Surrogate-model predictions

{"compound": "antiperovskite K₃OI(100)/cubic BaF₂(111) stack", "method": "ML-r2SCAN+rVV10", "interfacial work of separation [J/m²]": 0.55}
{"compound": "cubic ThN(100)/Pu2C3-type Y₂C₃(100) stack", "method": "ML-r2SCAN+rVV10", "interfacial work of separation [J/m²]": 2.02}
{"compound": "Na(110)/Si₂N₂O(010) interface", "method": "ML-r2SCAN+rVV10", "remark": "this method failed its lab check", "interfacial work of separation [J/m²]": 1.41}
{"compound": "P63/mmc Be(10-11) on P63/mmc Nb2AlC(0001)", "method": "ML-r2SCAN+rVV10", "interfacial work of separation [J/m²]": 4.59}